Surrogate-model predictions

Within ML-estimated HSE, a pair made of W at the Al position and interstitial Li in alpha-Al2O3 is found to have a pair binding energy (energy cost of separating the pair) for W_Al[+3] + Li_i[+1] -> (W_Al–Li_i)[+4] of -1.09 eV.
A pair made of Cl at the C position and Y at the C position in zinc-blende SiC was studied in ML-HSE, where its pair binding energy (energy cost of separating the pair) for Cl_C[+2] + Y_C[−1] -> (Cl_C–Y_C)[+1] equals 1.22 eV.
Pd on C's site next to interstitial N in C (Fd-3m) was studied in surrogate HSE, where its pair binding energy (energy cost of separating the pair) for E_F at the VBM equals 1.67 eV.
A pair made of As at the Se position and Ge at the W position in 2H-WSe2 was studied in surrogate HSE, where its pair binding energy (energy cost of separating the pair) for neutral pair from neutral constituents equals 0.08 eV.
A pair made of Ta at the Hf position and interstitial C in HfZrO4 (#7) (long-range-ordered alloy) was studied in ML-predicted HSE, where its pair binding energy (energy cost of separating the pair) for Ta_Hf[+1] + C_i[+4] -> (Ta_Hf–C_i)[+5] equals -0.14 eV.
Ca on La's site next to interstitial Fe in hexagonal La2O3 (P-3m1) was studied in estimated HSE, where its pair binding energy (energy cost of separating the pair) for Ca_La[−1] + Fe_i[+1] -> (Ca_La–Fe_i)[0] equals 0.44 eV.
A pair made of a vacant N site and interstitial K in wurtzite AlN was studied in ML-HSE, where its pair binding energy (energy cost of separating the pair) for Va_N[−1] + K_i[+1] -> (Va_N–K_i)[0] equals 2.12 eV.
Within estimated HSE, a pair made of C at the N position and Hf at the B position in h-BN (#194) is found to have a pair binding energy (energy cost of separating the pair) for E_F at the VBM of 0.06 eV.
A pair made of substitutional Si and interstitial Cu in diamond-cubic Ge was studied in ML-estimated HSE, where its pair binding energy (energy cost of separating the pair) for E_F at midgap equals 0.04 eV.
Within ML-estimated HSE, a pair made of B at the Si position and antisite N on the Si sublattice in β-Si3N4 (#176) is found to have a pair binding energy (energy cost of separating the pair) for E_F at the CBM of -1.83 eV.
A pair made of Cu at the Ti position and F at the O position in rutile (TiO2) was studied in ML-HSE, where its pair binding energy (energy cost of separating the pair) for neutral pair from neutral constituents equals 2.97 eV.
La on Zr's site next to S on O's site in monoclinic ZrO2 (P21/c) was studied in estimated HSE, where its pair binding energy (energy cost of separating the pair) for La_Zr[−1] + S_O[+6] -> (La_Zr–S_O)[+5] equals 1.56 eV.
Within estimated HSE, a pair made of K at the Ga position and Sn at the Ga position in wurtzite GaN (#186) is found to have a pair binding energy (energy cost of separating the pair) for K_Ga[+1] + Sn_Ga[+1] -> (K_Ga–Sn_Ga)[+2] of -0.12 eV.
Within surrogate HSE, a pair made of Mg at the B position and Sn at the B position in cubic BAs is found to have a pair binding energy (energy cost of separating the pair) for Mg_B[−1] + Sn_B[+1] -> (Mg_B–Sn_B)[0] of 0.29 eV.
Within surrogate HSE, La on Ga's site next to interstitial Ga in beta-Ga2O3 (C2/m) is found to have a pair binding energy (energy cost of separating the pair) for E_F at midgap of 0.37 eV.
Within ML-estimated HSE, a pair made of Ge at the Ga position and interstitial N in CuAu-I ordered InGaAs2 (#115) (long-range-ordered alloy) is found to have a pair binding energy (energy cost of separating the pair) for Ge_Ga[+1] + N_i[−1] -> (Ge_Ga–N_i)[0] of 0.62 eV.
A pair made of Hf at the Sn position and interstitial C in rutile SnO2 (#136) was studied in surrogate HSE, where its pair binding energy (energy cost of separating the pair) for neutral pair from neutral constituents equals 0.45 eV.
A pair made of Cd at the In position and Ta at the In position in ZB InP was studied in ML-estimated HSE, where its pair binding energy (energy cost of separating the pair) for neutral pair from neutral constituents equals 1.55 eV.
A pair made of B at the In position and La at the In position in InGaZnO4 (#10) (long-range-ordered alloy) was studied in ML-predicted HSE, where its pair binding energy (energy cost of separating the pair) for neutral pair from neutral constituents equals 0.41 eV.
A pair made of Y at the Zn position and interstitial O in zinc-blende ZnSe was studied in estimated HSE, where its pair binding energy (energy cost of separating the pair) for Y_Zn[+1] + O_i[0] -> (Y_Zn–O_i)[+1] equals 0.33 eV.
Within ML-predicted HSE, a pair made of Ti at the Zn position and interstitial Cr in wurtzite ZnO is found to have a pair binding energy (energy cost of separating the pair) for Ti_Zn[+1] + Cr_i[0] -> (Ti_Zn–Cr_i)[+1] of 0.39 eV.
A pair made of P at the O position and Sn at the Si position in alpha-quartz SiO2 (#154) was studied in ML-HSE, where its pair binding energy (energy cost of separating the pair) for neutral pair from neutral constituents equals 1.01 eV.
Within ML-HSE, In on Ti's site next to Na on Sr's site in tetragonal SrTiO3 (I4/mcm) is found to have a pair binding energy (energy cost of separating the pair) for In_Ti[−1] + Na_Sr[−1] + h⁺ -> (In_Ti–Na_Sr)[−1] of 0.06 eV.
Within ML-estimated HSE, O on P's site next to interstitial vanadium (V, which isn't a vacancy) in zinc-blende GaP (F-43m) is found to have a pair binding energy (energy cost of separating the pair) for O_P[−1] + vanadium_i[0] -> (O_P–vanadium_i)[−1] of 1.11 eV.